Machine-learning estimates, not calculations

ML-estimated HSE06 predicts that an extra Mn atom between lattice sites directly beside Si substituting for Al in wurtzite AlN (P63mc) has a binding energy evaluated at the conduction band's bottom of 1.59 eV.
estimated HSE06 predicts that a Cu interstitial beside an As atom occupying a Hf site in monoclinic HfO2 (remark: shallow levels aren't counted) has a +2/0 level, VBM-referenced of 2.93 eV.
ML-predicted HSE06 predicts that the Sc-on-Ge substitution adjacent to the P-on-Ge substitution in zinc-blende SiGe (an ordered alloy) has a complex binding energy, P_Ge(+1) + Sc_Ge(-1) → P_Ge–Sc_Ge(0) of 0.46 eV.
ML-estimated r2SCAN predicts that Mn_C bound to a nearest-neighbour C vacancy, q = -2 in 4H-SiC has a long-range migration barrier of 3.95 eV.
surrogate HSE06 gives the C_Hf-Ta_Hf pair in HfZrO4 (Pc) (an ordered alloy) (remark: shallow levels aren't counted) a +1/-1 level, VBM-referenced of 4.2 eV.
estimated HSE06 gives the nearest-neighbour configuration of a single Sn atom replacing Al and the Se-on-O substitution in α-Al2O3 (remark: shallow levels aren't counted) a +3/+2 level relative to the VBM of 0.87 eV.
ML-HSE06 gives Ca at a Sn site paired with Mg in place of one Sn atom in rutile SnO2 a binding energy (positive if they attract) (Ca_Sn(-1) + Mg_Sn(-1) → Ca_Sn–Mg_Sn(-2)) of 0.81 eV.
ML-estimated HSE06 gives Ge on Si's site next to Nb on Si's site in α-quartz SiO2 (remark: shallow levels aren't counted) a ε(-1/-2) above the valence band maximum of 7.68 eV.
ML-HSE06 predicts that B substituting for Sc immediately neighbouring one Na atom in an interstitial position in cubic Sc2O3 has a neutral-state association energy of 1.42 eV.
ML-predicted HSE06 gives interstitial As atoms with charge +5 in ZrO2 (tetragonal) a hopping barrier for long-range diffusion of 2.72 eV.
ML-predicted HSE06 gives the first-neighbour pair formed by a single Be atom replacing Hf and the Al_Si substitutional defect in hafnon, HfSiO4 a fixed-charge binding energy for Al_Si(-1) + Be_Hf(-1) → Al_Si–Be_Hf(-2) of 0.29 eV.
estimated HSE06 gives the Hf_La substitutional defect next to Te substituting for O in hexagonal La2O3 (P-3m1) a binding energy with the Fermi level at mid-gap of 0.91 eV.
ML-HSE06 gives the Sn_Ga substitutional defect adjacent to a single N interstitial in wurtzite GaN (P63mc) (remark: shallow levels aren't counted) a transition level above valence band (+1/0) of 1.79 eV.
surrogate r2SCAN predicts that migration of interstitial oxygen in Ge (Fd-3m) (diamond-cubic, charge -2) has a migration barrier of 1.37 eV.
surrogate HSE06 predicts that germanium substituting for silicon next to a V_Si vacancy in c-Si (remark: shallow levels aren't counted) has a (-1/-2) level measured from the valence band maximum of 1.04 eV.
ML-estimated HSE06 gives a S atom occupying a Se site next to an extra, interstitial Cu atom in zinc-blende ZnSe a pair binding energy (S_Se(0) + Cu_i(+1) → S_Se–Cu_i(+1)) of 0.17 eV.
ML-estimated HSE06 predicts that the Cl_N-C_i complex in sinoite (Si2N2O) (remark: shallow levels aren't counted) has a thermodynamic +1/0 level above the valence band of 2.65 eV.
estimated HSE06 gives one Hf atom in place of a host Ga atom with a vacancy left by a missing Ga atom as its nearest neighbour in zinc-blende GaAs (remark: shallow levels aren't counted) a transition level above valence band (0/-1) of 0.21 eV.
ML-HSE06 gives a complex of Al on the Cu sublattice and the Ag_Cu substitutional defect at nearest-neighbour separation in cuprite Cu2O a E_B (neutral) of 0.11 eV.
surrogate HSE06 gives the Re_In-W_In complex in cubic InP (F-43m) (remark: shallow levels aren't counted) an energy of the +1/0 transition above the valence band top of 1.26 eV.
estimated HSE06 gives tin replacing a gallium atom next to substitutional titanium on the gallium sublattice in In0.5Ga0.5As, with In and Ga in alternate (001) planes (the real alloy is mostly random) a binding energy of the neutral pair of -0.25 eV.
ML-predicted HSE06 predicts that Nb replacing a Sr atom next to substitutional Zn on the Ti sublattice in tetragonal SrTiO3 (I4/mcm) (remark: shallow levels aren't counted) has a (+1/0) level measured from the valence band maximum of 2.44 eV.
ML-estimated HSE06 predicts that Al in place of one Si atom next to a Ga_Si substitution in β-Si3N4 has a complex binding energy with E_F at the valence band's top of 0.31 eV.
estimated HSE06 gives Fe on the Ga sublattice directly beside the Mo_Ga substitutional defect in beta-Ga2O3 (C2/m) a neutral-state association energy of 0.1 eV.